formula & space group & case & functional & remark & result \\
\hline
As4 Be1 Ge2 Sr1 & #82 & (1 0 1) slab & ML-DFT-r2SCAN & - & ionisation energy 4.12 eV \\
Bi1 O4 Ta1 & #88 & - & ML-r²SCAN and HSE06 & - & low-frequency dielectric constant 56.2 \\
P21/c MoO2(010) on Fdd2 Ba3P4(010) & - & - & ML-r²SCAN+rVV10 with HSE06 band edges & this method failed a lab check & φ$_{Bn}$ 0.76 eV \\
1L-MoSi$_{2}$N$_{4}$ supported on TiSe$_{2}$ & - & - & ML-r²SCAN+rVV10 with HSE06 band edges & this method failed a lab check & φ$_{Bn}$ 1.79 eV \\
Tl$_{2}$H$_{14}$C$_{21}$N$_{4}$ & #2 & (1 0 $\bar{2}$) slab & ML-r²SCAN+rVV10 & - & ionisation energy 5.04 eV \\
Pca21 ZrO2(110) on Pm-3m BaSnO3(100) & - & - & ML-r²SCAN+rVV10 with HSE06 band edges & - & VBO (ZrO$_{2}$ − BaSnO$_{3}$) -0.09 eV \\
As2Te3 & P31 & (10-11) surface & ML-r²SCAN+rVV10 & - & ionisation energy 5.09 eV \\
MgS/Zn0.875Cd0.125Se on InAs(001) & - & - & ML-HSE06 + spin-orbit coupling & this method failed a lab check & VBO (MgS − Zn$_{0.875}$Cd$_{0.125}$Se) -1.43 eV \\
Al2 Ba1 O6 S1 & #15 & - & ML-DFT-r2SCAN & - & m$_{e}$* 2.48 m0 \\
P42/mnm MgF2(110) on P21/c MoO2(010) & - & - & ML-r²SCAN+rVV10 & this method failed a lab check & work of separation 1.11 J m⁻² \\
C$_{6}$H$_{3}$ClN$_{2}$O$_{5}$ & #4 & (1 0 1) slab, from the bulk band edges & ML-DFT-r2SCAN & - & ionisation energy 6.90 eV \\
C$_{6}$H$_{6}$ClNO$_{2}$S & #9 & - & ML-DFT-HSE06 & - & predicted band-gap energy 4.97 eV \\